Approximate values from a learned model for known or invented materials (not calculations).

Calculations on In0.5Al0.3125Ga0.1875As/Hg0.6875Mg0.3125S on In0.4375Ga0.5625As(001) with ML-HSE06 + SOC (remark: this method failed a lab check) yield a band offset VBM(In₀.₅Al₀.₃₁₂₅Ga₀.₁₈₇₅As) − VBM(Hg₀.₆₈₇₅Mg₀.₃₁₂₅S) of 0.8 eV. Calculations on the InAs₀.₃₇₅P₀.₆₂₅/GaAs₀.₇₅Sb₀.₂₅ heterojunction on a (001) InP substrate with ML-HSE06 + SOC (remark: this method failed a lab check) yield a band offset VBM(InAs₀.₃₇₅P₀.₆₂₅) − VBM(GaAs₀.₇₅Sb₀.₂₅) of -0.5 eV. Calculations on Al0.3125Ga0.6875N/In0.3125Al0.625Ga0.0625N on Al0.5Ga0.5N(0001) with ML-HSE06 + SOC (remark: this method failed a lab check) yield a band offset VBM(Al₀.₃₁₂₅Ga₀.₆₈₇₅N) − VBM(In₀.₃₁₂₅Al₀.₆₂₅Ga₀.₀₆₂₅N) of -0.3 eV. Calculations on the In₀.₆₂₅Ga₀.₃₇₅As/Hg₀.₀₆₂₅Zn₀.₁₂₅Cd₀.₈₁₂₅Se heterojunction on a (001) GaSb substrate with ML-HSE06 + SOC (remark: this method failed a lab check) yield a band offset VBM(In₀.₆₂₅Ga₀.₃₇₅As) − VBM(Hg₀.₀₆₂₅Zn₀.₁₂₅Cd₀.₈₁₂₅Se) of 0.8 eV. Calculations on the InAs/ZnS₀.₂₅Te₀.₇₅ heterojunction on a (001) GaSb substrate with ML-HSE06 + SOC (remark: this method failed a lab check) yield a band offset VBM(InAs) − VBM(ZnS₀.₂₅Te₀.₇₅) of 0.1 eV. With ML-HSE06 + SOC, we obtain for the In₀.₈₁₂₅Ga₀.₁₈₇₅As₀.₄₃₇₅P₀.₅₆₂₅/In₀.₆₂₅Al₀.₃₇₅As₀.₈₁₂₅Sb₀.₁₈₇₅ heterojunction on a (001) InAs₀.₃₇₅P₀.₆₂₅ substrate (remark: this method failed a lab check) a band offset VBM(In₀.₈₁₂₅Ga₀.₁₈₇₅As₀.₄₃₇₅P₀.₅₆₂₅) − VBM(In₀.₆₂₅Al₀.₃₇₅As₀.₈₁₂₅Sb₀.₁₈₇₅) of -0.2 eV. With ML-HSE06 + SOC, we obtain for the Al₀.₀₆₂₅Ga₀.₉₃₇₅P/In₀.₆₈₇₅Ga₀.₃₁₂₅As heterojunction on a (001) GaP₀.₆₂₅Sb₀.₃₇₅ substrate (remark: this method failed a lab check) a band offset VBM(Al₀.₀₆₂₅Ga₀.₉₃₇₅P) − VBM(In₀.₆₈₇₅Ga₀.₃₁₂₅As) of -0.5 eV. Calculations on the AlAs₀.₁₈₇₅P₀.₈₁₂₅/AlAs₀.₃₁₂₅P₀.₆₈₇₅ heterojunction on a (001) InP substrate with ML-HSE06 + SOC (remark: this method failed a lab check) yield a band offset VBM(AlAs₀.₁₈₇₅P₀.₈₁₂₅) − VBM(AlAs₀.₃₁₂₅P₀.₆₈₇₅) of 0.0 eV. With ML-HSE06 + SOC, we obtain for the In₀.₅₆₂₅Al₀.₁₈₇₅Ga₀.₂₅As₀.₆₂₅P₀.₃₇₅/InP heterojunction on a (001) InSb substrate (remark: this method failed a lab check) a band offset VBM(In₀.₅₆₂₅Al₀.₁₈₇₅Ga₀.₂₅As₀.₆₂₅P₀.₃₇₅) − VBM(InP) of 0.2 eV. With ML-HSE06 + SOC, we obtain for the In₀.₆₂₅Ga₀.₃₇₅P/AlP heterojunction on a (001) GaAs substrate (remark: this method failed a lab check) a band offset VBM(In₀.₆₂₅Ga₀.₃₇₅P) − VBM(AlP) of 0.5 eV. With ML-HSE06 + SOC, we obtain for the Al₀.₅Ga₀.₅As/In₀.₂₅Ga₀.₇₅As heterojunction on a (001) InP substrate (remark: this method failed a lab check) a band offset VBM(Al₀.₅Ga₀.₅As) − VBM(In₀.₂₅Ga₀.₇₅As) of -0.2 eV. Calculations on AlAs0.5625Sb0.4375/AlAs0.125Sb0.875 on Al0.9375Ga0.0625As(001) with ML-HSE06 + SOC (remark: this method failed a lab check) yield a band offset VBM(AlAs₀.₅₆₂₅Sb₀.₄₃₇₅) − VBM(AlAs₀.₁₂₅Sb₀.₈₇₅) of -0.5 eV. With ML-HSE06 + SOC, we obtain for the GaAs/Ge₀.₉₆₈₇₅Sn₀.₀₃₁₂₅ heterojunction on a (001) AlP substrate (remark: this method failed a lab check) a band offset VBM(GaAs) − VBM(Ge₀.₉₆₈₇₅Sn₀.₀₃₁₂₅) of -0.7 eV. Calculations on the In₀.₄₃₇₅Ga₀.₅₆₂₅P/In₀.₃₇₅Al₀.₆₂₅As heterojunction on a (001) InP substrate with ML-HSE06 + SOC (remark: this method failed a lab check) yield a band offset VBM(In₀.₄₃₇₅Ga₀.₅₆₂₅P) − VBM(In₀.₃₇₅Al₀.₆₂₅As) of 0.1 eV. Calculations on the Si₀.₆₅₆₂₅Ge₀.₃₁₂₅Sn₀.₀₃₁₂₅/Si₀.₉₃₇₅Sn₀.₀₆₂₅ heterojunction on a (001) Si₀.₇₅Ge₀.₂₅ substrate with ML-HSE06 + SOC (remark: this method failed a lab check) yield a band offset VBM(Si₀.₆₅₆₂₅Ge₀.₃₁₂₅Sn₀.₀₃₁₂₅) − VBM(Si₀.₉₃₇₅Sn₀.₀₆₂₅) of 0.2 eV. Calculations on In0.5Ga0.5P/In0.25Ga0.75As on GaAs(110) with ML-HSE06 + SOC (remark: this method failed a lab check) yield a band offset VBM(In₀.₅Ga₀.₅P) − VBM(In₀.₂₅Ga₀.₇₅As) of -0.6 eV. With ML-HSE06 + SOC, we obtain for Zn0.375Cd0.625Se/In0.5625Al0.4375As0.75P0.25 on InP(001) (remark: this method failed a lab check) a band offset VBM(Zn₀.₃₇₅Cd₀.₆₂₅Se) − VBM(In₀.₅₆₂₅Al₀.₄₃₇₅As₀.₇₅P₀.₂₅) of -0.5 eV. With ML-HSE06 + SOC, we obtain for Hg0.375Zn0.625Te/CdTe on CdSe0.75Te0.25(001) (remark: this method failed a lab check) a band offset VBM(Hg₀.₃₇₅Zn₀.₆₂₅Te) − VBM(CdTe) of 0.1 eV. With ML-HSE06 + SOC, we obtain for In0.25Ga0.75As0.6875P0.3125/Si0.03125Ge0.96875 on AlAs0.375P0.625(001) (remark: this method failed a lab check) a band offset VBM(In₀.₂₅Ga₀.₇₅As₀.₆₈₇₅P₀.₃₁₂₅) − VBM(Si₀.₀₃₁₂₅Ge₀.₉₆₈₇₅) of -0.7 eV. Calculations on the ZnS₀.₄₃₇₅Se₀.₅₆₂₅/GaAs₀.₈₇₅Sb₀.₁₂₅ heterojunction on a (001) MgSe substrate with ML-HSE06 + SOC (remark: this method failed a lab check) yield a band offset VBM(ZnS₀.₄₃₇₅Se₀.₅₆₂₅) − VBM(GaAs₀.₈₇₅Sb₀.₁₂₅) of -1.1 eV. With ML-HSE06 + SOC, we obtain for the InAs/In₀.₃₁₂₅Ga₀.₆₈₇₅P heterojunction on a (001) InP substrate (remark: this method failed a lab check) a band offset VBM(InAs) − VBM(In₀.₃₁₂₅Ga₀.₆₈₇₅P) of 0.3 eV. With ML-HSE06 + SOC, we obtain for the Zn₀.₅₆₂₅Cd₀.₄₃₇₅Se/Al₀.₁₈₇₅Ga₀.₈₁₂₅P heterojunction on a (001) GaAs₀.₈₇₅P₀.₁₂₅ substrate (remark: this method failed a lab check) a band offset VBM(Zn₀.₅₆₂₅Cd₀.₄₃₇₅Se) − VBM(Al₀.₁₈₇₅Ga₀.₈₁₂₅P) of -0.3 eV. Calculations on the InAs/In₀.₂₅Al₀.₆₂₅Ga₀.₁₂₅As heterojunction on a (001) In₀.₀₆₂₅Ga₀.₉₃₇₅P substrate with ML-HSE06 + SOC (remark: this method failed a lab check) yield a band offset VBM(InAs) − VBM(In₀.₂₅Al₀.₆₂₅Ga₀.₁₂₅As) of 0.6 eV. With ML-HSE06 + SOC, we obtain for the Al₀.₀₆₂₅Ga₀.₉₃₇₅As/AlP heterojunction on a (001) GaAs substrate (remark: this method failed a lab check) a band offset VBM(Al₀.₀₆₂₅Ga₀.₉₃₇₅As) − VBM(AlP) of 0.9 eV.